Surrogate-model predictions (not simulated directly):

With ML-r2SCAN+rVV10, we obtain for Hf<sub>5</sub>Si<sub>3</sub>(0001) covered by HfRu(110) a contact potential of 0.8 eV. With ML-r2SCAN+rVV10, we obtain for ZrTe(10-11) covered by Rh(111) a contact potential of 1.9 eV. With ML-r2SCAN+rVV10, we obtain for Mg(0001) covered by MnPt(110) a contact potential of 0.8 eV. With ML-r2SCAN+rVV10, we obtain for Fm-3m Au(100) on Cmcm BaPd(010), fit 2 a contact potential of 3.0 eV. With ML-r2SCAN+rVV10, we obtain for Fm-3m ThP(100) on Pnma FeB(210) a contact potential of -2.2 eV. Calculations on Ni<sub>2</sub>Si(101) covered by Li(110), fit 4 with ML-r2SCAN+rVV10 yield a contact potential of -1.7 eV. Calculations on Pnma Ni2Si(101) on Fm-3m Cu(100), fit 4 with ML-r2SCAN+rVV10 yield a contact potential of 0.4 eV. Calculations on Fm-3m Rh(111) on P21/m MoTe2(001) with ML-r2SCAN+rVV10 yield a contact potential of 0.4 eV. With ML-r2SCAN+rVV10, we obtain for Ti<sub>3</sub>O(10-10) covered by Ir<sub>2</sub>Si(001) a contact potential of 1.8 eV. With ML-r2SCAN+rVV10, we obtain for Cmcm HfSi2(010) on P6/mmm LaZn5(10-10), fit 2 a contact potential of 0.8 eV. With ML-r2SCAN+rVV10, we obtain for Fe<sub>2</sub>B(001) covered by TiN(100) a contact potential of -2.5 eV. Calculations on WC(10-10) covered by Nb(110) with ML-r2SCAN+rVV10 yield a contact potential of -0.8 eV. Calculations on B2 ZrIr(110) covered by Ta<sub>2</sub>C(10-10) with ML-r2SCAN+rVV10 yield a contact potential of 0.2 eV. Calculations on Au(110) covered by BaMoO<sub>3</sub>(100) with ML-r2SCAN+rVV10 yield a contact potential of -2.1 eV. With ML-r2SCAN+rVV10, we obtain for ZrNi<sub>3</sub>(0001) covered by AcH<sub>2</sub>(111), fit 2 a contact potential of -2.3 eV. Calculations on Pt<sub>3</sub>Ge(211) covered by Ni<sub>3</sub>N(0001) with ML-r2SCAN+rVV10 yield a contact potential of 0.0 eV. Calculations on Ti<sub>5</sub>Si<sub>4</sub>(001) covered by CuAl(001) with ML-r2SCAN+rVV10 yield a contact potential of 0.5 eV. With ML-r2SCAN+rVV10, we obtain for Mn<sub>2</sub>Au(110) covered by In(001) a contact potential of -0.7 eV. With ML-r2SCAN+rVV10, we obtain for C2/m Hf2Te(001) on Fm-3m NdSe(100) a contact potential of 1.0 eV. Calculations on PdHg(101) covered by ZrB<sub>12</sub>(100) with ML-r2SCAN+rVV10 yield a contact potential of -0.2 eV. With ML-r2SCAN+rVV10, we obtain for P63/mmc Nd(0001) on Pm-3m CoGa(111), fit 3 a contact potential of -1.2 eV. Calculations on PdSi(111) covered by PtSn(10-10), fit 2 with ML-r2SCAN+rVV10 yield a contact potential of -0.2 eV. Calculations on PtGe<sub>2</sub>(101) covered by RuAl(110) with ML-r2SCAN+rVV10 yield a contact potential of 0.2 eV. With ML-r2SCAN+rVV10, we obtain for YGa<sub>2</sub>(11-20) covered by InTe(100) a contact potential of 0.2 eV.